Predictions of a model fitted to DFT:

We ran ML-r2SCAN on HfZrBiP (space group P-6m2) and found that its ρ(300 K) is 34 μΩ-cm.